# Values estimated by a neural network for possibly hypothetical materials (not simulated directly)

Compound & Space group & Functional & Result \\
\hline
CsNO$_3$ & R3m & ML-r2SCAN & electronic part of the relative permittivity at the r²SCAN level 2.3 \\
Ag3TaTe3Se & Cmc21 & ML-r2SCAN and r2SCAN+rVV10 & high-frequency dielectric constant 6.8 \\
CoTiO3 & R-3 & ML-PBEsol+U & high-frequency dielectric constant 6.4 \\
Ba3AgNb2O9 & C2/m & ML-HSE06 & high-frequency dielectric constant 5.2 \\
Ba$_2$PbO$_3$ & P2$_1$3 & ML-r2SCAN & electronic part of the relative permittivity at the r²SCAN level 4.3 \\
Tl$_4$Ga$_2$Si$_7$O$_{19}$ & Pmm2 & ML-r2SCAN & high-frequency dielectric constant 3.0 \\
ordered LaMg$_{0.5}$Zn$_{0.5}$AgS$_3$ & Pm & ML-r2SCAN & electronic part of the relative permittivity at the r²SCAN level 6.6 \\
OsSbSe & P2$_1$/c & ML-r2SCAN & high-frequency dielectric constant 17 \\
K$_2$Al$_3$Bi$_2$RuO$_{10}$ & P1 & ML-r2SCAN & high-frequency dielectric constant 3.9 \\
Bi$_7$GaV$_{24}$O$_{72}$ & C2 & ML-HSE06 & high-frequency dielectric constant 4.0 \\
K$_2$Sn$_4$SeBr$_8$ & I4/m & ML-HSEsol & high-frequency dielectric constant 4.6 \\
Ca$_6$Mg$_7$Zn$_{14}$Te$_{18}$P$_6$ & Pnnm & ML-r2SCAN & electronic part of the relative permittivity at the r²SCAN level 7.8 \\
Zr$_2$ScAlV$_4$RuO$_{17}$ & P$\bar{1}$ & ML-HSE06 & high-frequency dielectric constant 5.4 \\
CoSbO$_3$ & R$\bar{3}$c & ML-r2SCAN+U & high-frequency dielectric constant 6.3 \\
Ca$_3$Al$_2$V$_2$Fe$_6$O$_{18}$ & P2$_1$/c & ML-r2SCAN+U and HSE06 & high-frequency dielectric constant 4.6 \\
BeAl2Ge2O8 & C2/c & ML-r2SCAN & high-frequency dielectric constant 3.2 \\
CaGa$_2$O$_4$ & Pbcm & ML-r2SCAN and HSE06 & high-frequency dielectric constant 3.5 \\
Sr$_3$SiO$_5$ & P2$_1$ & ML-HSE06 & high-frequency dielectric constant 3.0 \\
Mg$_2$Ge$_2$B$_3$As$_3$P$_4$ & C2 & ML-r2SCAN & high-frequency dielectric constant 10 \\
Ag$_2$CO$_3$ & C2/c & ML-HSE06 & high-frequency dielectric constant 3.7 \\
MgGe$_2$F$_6$ & Pmn2$_1$ & ML-HSE06 & high-frequency dielectric constant 2.4 \\
Ba$_2$GdSbO$_6$ & P2$_1$/c & ML-r2SCAN and HSE06 & high-frequency dielectric constant 3.8 \\
CoFeO(PO$_4$) & Pnma & ML-r2SCAN+U and HSE06 & high-frequency dielectric constant 3.7 \\
BaMn(BO$_3$)$_2$ & P2$_1$/m & ML-r2SCAN+U and HSE06 & high-frequency dielectric constant 4.1 \\